Surrogate-model predictions

## Cu$_{3}$Ge (001)/Cu (100) junction
estimated r2SCAN+rVV10 results
separation work: 2.93 J/m²

## CrB$_{4}$ (101)/Co$_{2}$MnGa (110) junction
estimated r2SCAN+rVV10 results
separation work: 4.03 J/m²

## P42/mnm CoGa3(001) on R-3m Ti8C5(01-12)
estimated r2SCAN+rVV10 results
separation work: 3.05 J/m²

## Ti (0001)/LiTa$_{3}$O$_{8}$ (110) junction
estimated r2SCAN+rVV10 results
remark: this method failed a lab check: work of separation
separation work: 2.8 J/m²

## Ta-terminated 211 MAX-type Ta$_{2}$AlC (0001)/Cu (111) interface
estimated r2SCAN+rVV10 results
remark: this method has passed no lab check, and failed one on pairs that react
ideal work of separation (W$_{sep}$): 4.36 J/m²

## Al (100)/InS (100) junction
estimated r2SCAN+rVV10 results
remark: this method failed a lab check: work of separation
separation work: 0.64 J/m²

## Mo$_{3}$Te$_{4}$ (10$\bar{1}$1)/YB$_{4}$ (001) junction
estimated r2SCAN+rVV10 results
separation work: 1.98 J/m²

## GeS (100)/c-BN (100) junction
estimated r2SCAN+rVV10 results
separation work: 2.28 J/m²

## V$_{2}$C (010)/YPd$_{3}$ (111) junction
estimated r2SCAN+rVV10 results
separation work: 3.53 J/m²

## CuCrO$_{2}$ (1$\bar{1}$02)/RuAs$_{2}$ (101) junction
estimated r2SCAN+rVV10 results
separation work: 1.42 J/m²

## AlB2-type YSi$_{2}$ (10$\bar{1}$0)/CaF$_{2}$ (110) junction
estimated r2SCAN+rVV10 results
remark: this method failed a lab check: work of separation
separation work: 0.44 J/m²

## CdO (100)/Ba$_{2}$ZnSb$_{2}$ (010) junction
estimated r2SCAN+rVV10 results
separation work: 0.86 J/m²

## Cs$_{2}$HgO$_{2}$ (110)/GaAs (110) junction
estimated r2SCAN+rVV10 results
separation work: 0.42 J/m²

## P6/mmm NdGa2(10-12) on P4/nmm SnO(001)
estimated r2SCAN+rVV10 results
remark: this method failed a lab check: work of separation
separation work: 0.95 J/m²

## Zr$_{5}$Al$_{3}$C (10$\bar{1}$0)/Al (100) junction
estimated r2SCAN+rVV10 results
separation work: 3.2 J/m²

## Ga$_{4}$GeO$_{8}$ (001)/SrNiF$_{6}$ (11$\bar{2}$0) junction
estimated r2SCAN+rVV10 results
separation work: 0.87 J/m²

## La-terminated X1 oxyorthosilicate-type La$_{2}$SiO$_{5}$ (010)/Ni (111) interface
estimated r2SCAN+rVV10 results
remark: this method failed a lab check: a work of adhesion's change between two substrates
ideal work of separation (W$_{sep}$): 1.28 J/m²

## Y$_{5}$Ge$_{3}$ (10$\bar{1}$0)/HoNiSb (110) junction
estimated r2SCAN+rVV10 results
remark: this method failed a lab check: work of separation
separation work: 2.26 J/m²

## Pt(001) on VB(101) (CrB structure)
estimated r2SCAN+rVV10 results
remark: this method has passed no lab check, and failed one on pairs that react
ideal work of separation (W$_{sep}$): 4.87 J/m²

## As (0001)/PdS (110) junction
estimated r2SCAN+rVV10 results
remark: this method failed a lab check: work of separation
separation work: 0.47 J/m²

## V (110)/LiGa (110) junction
estimated r2SCAN+rVV10 results
separation work: 3.31 J/m²

## LaYO$_{3}$ (100)/ZnTe (110) junction
estimated r2SCAN+rVV10 results
separation work: 1.17 J/m²

## VNi$_{3}$ (112)/NiSi (011) junction
estimated r2SCAN+rVV10 results
separation work: 4.03 J/m²

## Ti-terminated Mn5Si3-type Ti$_{5}$Si$_{3}$ (0001)/Os (0001) interface
estimated r2SCAN+rVV10 results
remark: this method has passed no lab check, and failed one on pairs that react
ideal work of separation (W$_{sep}$): 4.37 J/m²

## MgAl$_{2}$O$_{4}$ (110)/KTaO$_{3}$ (110) junction
estimated r2SCAN+rVV10 results
separation work: 2.7 J/m²

## Na (110)/Fe$_{3}$C (010) junction
estimated r2SCAN+rVV10 results
separation work: 1.3 J/m²

## C2221 Y3TaO7(010) on Pbcm TlF(100)
estimated r2SCAN+rVV10 results
separation work: 0.56 J/m²

## LaMg (110)/ZnAl$_{2}$O$_{4}$ (111) junction
estimated r2SCAN+rVV10 results
remark: this method failed a lab check: work of separation
separation work: 3.02 J/m²

## Bi$_{4}$Se$_{3}$ (0001)/tetragonal YSi$_{2}$ (103) junction
estimated r2SCAN+rVV10 results
separation work: 0.54 J/m²

## AuSn (0001)/TaO$_{2}$ (100) junction
estimated r2SCAN+rVV10 results
separation work: 0.95 J/m²

## SrPd$_{5}$ (11$\bar{2}$1)/Mo (111) junction
estimated r2SCAN+rVV10 results
separation work: 3.65 J/m²

## AlB2-type YSi$_{2}$ (11$\bar{2}$0)/CaAgAs (0001) junction
estimated r2SCAN+rVV10 results
remark: this method failed a lab check: work of separation
separation work: 0.82 J/m²